# Output of a DFT surrogate for real and hypothetical materials

Formula  Space group  System  Theory  Remark  Acceptor level (-1/0) above Ev [eV]
Mg4P2O9  #4  point defect Vac(P)  ML-r²SCAN with HSE06 band edges  further charges may be stable  2.93
LiBSe2  #33  point defect O(Se)  ML-HSE06 hybrid DFT  further charges may be stable  2.82